crystal, symmetry, theory, real part of the relative permittivity at 633 nm
Sc3N2, I4/mmm, ML-r2SCAN meta-GGA, 0.2